Machine-learning estimates, not calculations

ML-estimated HSE06 run on CdTe (space group F-43m), Ru migration by the interstitial mechanism, zinc-blende, charge +1 finished: migration barrier = 0.75 eV
ML-HSE06 run on Si, pair made of Ba at a substitutional site and a Mn interstitial finished: binding energy of the complex ((Ba_Si-Mn_i)^•• formed from Ba_Si^• + Mn_i^•, positive means attraction) = 1.14 eV
ML-estimated HSE06 run on h-BN, pair made of a Mg-for-B substitution and a Ni interstitial finished: binding energy of the complex ((Mg_B-Ni_i)^× formed from Mg_B′ + Ni_i^•, positive means attraction) = 2.44 eV
ML-r²SCAN run on MgO, Ag_i diffusion, q=+2 finished: migration barrier = 0.79 eV
ML-estimated HSE06 run on hafnon (HfSiO4), pair made of a Ta-for-Si substitution and a Si vacancy defect finished: binding energy of the complex ((Ta_Si-Vac_Si)′′′′′ formed from Ta_Si′ + Vac_Si′′′′, positive means attraction) = -0.51 eV
ML-HSE06 run on monoclinic HfZrO4 (space group Pc, no. 7), pair made of a Be-for-Zr substitution and a W-for-Zr substitution, ordered arrangement of the alloy atoms finished: binding energy of the complex ((Be_Zr-W_Zr)′′′′′′ formed from Be_Zr′′ + W_Zr′′′′, positive means attraction) = -0.62 eV
surrogate HSE06 run on 4H-SiC (space group P6_3mc, no. 186), pair made of a Sc-for-C substitution and a Sc-for-Si substitution (remark: shallow levels aren't counted) finished: trap level Et − Ev (2+/+) = 0.36 eV
ML-predicted HSE06 run on beta-Ga2O3, pair made of a K interstitial and a Li interstitial finished: binding energy of the complex ((K_i-Li_i)^•• formed from K_i^• + Li_i^•, positive means attraction) = -0.19 eV
ML-estimated HSE06 run on AlN, pair made of an O-for-N substitution and a Cl interstitial (remark: shallow levels aren't counted) finished: trap level Et − Ev (+/0) = 2.14 eV
ML-HSE06 run on GaSb, pair made of a Be-for-Ga substitution and a P-for-Ga substitution (remark: shallow levels aren't counted) finished: trap level Et − Ev (+/-) = 0.59 eV
ML-HSE06 run on ceria (CeO2) (space group Fm-3m, no. 225), pair made of a Hf-for-Ce substitution and a Ce vacancy defect (remark: shallow levels aren't counted) finished: trap level Et − Ev (2-/4-) = 1.63 eV
ML-HSE06 run on bixbyite In2O3 (space group Ia-3), Hf on In's site next to S on O's site finished: binding energy of the complex (neutral pair from neutral constituents, positive means attraction) = -0.27 eV
estimated HSE06 run on tetragonal rutile SnO2, pair made of an As-for-Sn substitution and a N-for-O substitution finished: binding energy of the complex ((As_Sn-N_O)^× formed from As_Sn^• + N_O′, positive means attraction) = 1.02 eV
ML-predicted HSE06 run on hexagonal La2O3, pair made of a Hf-for-La substitution and a Mn-for-La substitution (remark: shallow levels aren't counted) finished: trap level Et − Ev (3+/2+) = 0.7 eV
surrogate HSE06 run on zinc-blende SiGe (space group F-43m, no. 216), pair made of an As-for-Si substitution and a Bi-for-Si substitution, ordered arrangement of the alloy atoms finished: binding energy of the complex ((As_Si-Bi_Si)^× formed from As_Si^• + Bi_Si′, positive means attraction) = 0.32 eV
estimated HSE06 run on rutile GeO2 (space group P4_2/mnm, no. 136), pair made of an In-for-Ge substitution and an O vacancy defect finished: binding energy of the complex (Fermi level at the conduction band minimum, positive means attraction) = 0.76 eV
ML-r²SCAN run on ZnSe, P_i diffusion, q=+1 finished: migration barrier = 0.79 eV
ML-predicted HSE06 run on ZnO, pair made of a Li-for-Zn substitution and a Se-for-O substitution finished: binding energy of the complex ((Li_Zn-Se_O)^× formed from Li_Zn′ + Se_O^•, positive means attraction) = 1.17 eV
ML-predicted HSE06 run on ZrO2 (space group P42/nmc), Ga migration by the vacancy mechanism, tetragonal, on Zr's site, paired with a vacancy of Zr, charge -5 finished: migration barrier = 2.63 eV
ML-r²SCAN run on ZnTe (space group F-43m), In migration by the interstitial mechanism, zinc-blende, charge +3 finished: migration barrier = 1.18 eV
ML-HSE06 run on monoclinic HfO2 (space group P21/c), Li on Hf's site next to interstitial Li finished: binding energy of the complex ((Li_Hf-Li_i)′′ formed from Li_Hf′′′ + Li_i^•, positive means attraction) = 1.87 eV
ML-HSE06 run on cubic Y2O3, pair made of a Sb-for-Y substitution and an Y vacancy defect finished: binding energy of the complex ((Sb_Y-Vac_Y)^••• formed from Sb_Y^•• + Vac_Y^•, positive means attraction) = 0.27 eV
surrogate HSE06 run on beta-Si3N4, pair made of a Ge-for-Si substitution and a Sn-for-Si substitution finished: binding energy of the complex ((Ge_Si-Sn_Si)′′ formed from Ge_Si^× + Sn_Si′′, positive means attraction) = 0.07 eV
ML-estimated HSE06 run on GaAs, pair made of a Ba-for-Ga substitution and a F-for-As substitution (remark: shallow levels aren't counted) finished: trap level Et − Ev (+/-) = 0.94 eV